Estimates, from a fitted model

ML-estimated electron effective mass [m₀]:
Fe₁.₈₄Bi₃.₁₆S₇, 0.88
Pb₀.₆₇Mg₀.₃₃Se, 0.205
Ba₃S₄, 0.81
C₀.₁₂Ga₀.₈₈N, 0.274
Tl₄Te₅O₁₂, 0.88
AlZn3InO6, 0.289
KSe₀.₀₃Te₀.₉₇, 0.60
ScBZnO₄, 0.81